Predictions of a model fitted to DFT for known or invented materials

At the ML-HSE06 level, Zn on S's site in Au2W2S7 (space group P-1) (remark: further charges may be stable) shows a transition level above valence band (0/-1) of 1.06 eV. At the ML-r²SCAN+rVV10 level, orthorhombic C6H8N2CoO4S (space group No. 63) shows an electron effective mass of 11.8 electron masses. At the ML-r²SCAN+rVV10 level, amorphous Al63Si37 oxynitride with 44% N (remark: a learned potential made the glass) shows a density of 3.01 g/cm³. At the ML-HSE06 level, Y8Sc23RuO48 (space group P2) shows an estimated band gap of 2.70 eV. At the ML-HSE06 level, a N substitutional on O (NO) in monoclinic BaAs2O6 (space group No. 15) (remark: further charges may be stable) shows a transition level above valence band (0/-1) of 2.19 eV. At the ML-r²SCAN+D3 level, amorphous Ge32Si27Te41 (remark: a learned potential made the glass) shows an estimated gap without tail states of 1.13 eV. According to ML-r2SCAN, a-HfO2 with an AuPt overlayer, with 2 O/nm² at the interface (remark: a learned potential made the glass; this method failed a lab check) has an effective work function of 5.73 eV. According to ML-r²SCAN with HSE06's shift, amorphous Al2O3-B2O3-SiO2 (molar ratio 35:27.6:37.4) (remark: a learned potential made the glass; this method failed a lab check) has an estimated Tauc gap of 6.73 eV.